# Machine-learning estimates for real and hypothetical materials (not calculations)

Zr6BeGe2 [P-62m], (10-12) surface by ML-PBEsol => vacuum work function 3.7 eV
P42/mnm GeO2(100)/I-42m Cu2CdSiTe4(001) by ML-r²SCAN+rVV10 (remark: this method failed a lab check) => ideal work of separation 0.4 J/m2
amorphous SiO2/HfO2 with an oxide layer of Ac, at 3.6×10¹⁴ cations/cm² by ML-r2SCAN (remark: a learned potential made the glass; this method failed a lab check; the HfO2 is largely crystalline) => threshold voltage shift -0.60 V
C2/m Ga2O3(100)/R-3m CdCN2(01-12) by ML-r²SCAN+rVV10 (remark: this method failed a lab check) => ideal work of separation 0.7 J/m2
Ca4ZnSe5 [Cmc21, orthorhombic] by ML-r²SCAN, quasi-harmonic to first order => average linear CTE at 300 K (r2SCAN) 13 10⁻⁶/K
Fm-3m KI(110) on top of Fm-3m BaS(100) by ML-r²SCAN+rVV10 with HSE06 band edges => valence band offset E_v(KI) − E_v(BaS) -0.7 eV
Te solute in hcp Co at 800 K by ML-r2SCAN => ΔG_seg (bulk → GB) -0.8 eV
SrBi4S7 [Cm] by ML-r²SCAN+rVV10 => E_f -0.8 eV atom⁻¹
SnO2(0 0 1) surface [Pnma, orthorhombic] by ML-RPBE => E_ads(C) from RPBE 4.1 eV
La3NiSiS7 [P1] by ML-r2SCAN => G-modulus 30 GPa
amorphous Sr2Ta2O7 on top of Si by ML-r²SCAN with hybrid band edges (remark: a learned potential made the glass; this method failed a lab check) => ΔE_c (Sr2Ta2O7 relative to Si) 1.3 eV
Li2Cu2US4 [P1, triclinic] by ML-r2SCAN => E_f -1.2 eV atom⁻¹